# Approximate values from a learned model (not first-principles results)

formula; functional; interfacial energy γ [J/m2]
zinc oxide (0001)/ruthenium diboride interface; ML-r2SCAN; 0.57
InAlP2(001)/Gd3Si5 interface; ML-r2SCAN; -0.23
Ga2AsP(001)/ZrIr2 interface; ML-r2SCAN; 0.67
N-terminated diamond(001)/rhenium trioxide interface; ML-r2SCAN; 1.27
gallium nitride (000-1)/hafnium interface; ML-r2SCAN; -3.44
β-Ga2O3(100)/trivanadium silicide interface; ML-r2SCAN; -0.08
zinc sulfide (110)/Mn5Si3 interface; ML-r2SCAN; 2.56
zinc telluride (110)/niobium monoboride interface; ML-r2SCAN; 1.71
HfN on O-terminated diamond(111); ML-r2SCAN; -6.11
silicon(111)/RhPb2 interface, with segregated Al; ML-r2SCAN; 0.01
Nb2Se on GaN(0001); ML-r2SCAN; 0.75
β-Ga2O3(-201)/TiRe interface; ML-r2SCAN; -1.08
Ga2AsP(001)/scandium dihydride interface; ML-r2SCAN; 0.09
AlGaSb2(001)/ZrGa2 interface; ML-r2SCAN; 0.89
indium phosphide (001)/TiGa3 interface; ML-r2SCAN; 0.81
Cd2SeTe(001)/Ta3Sn interface; ML-r2SCAN; 0.72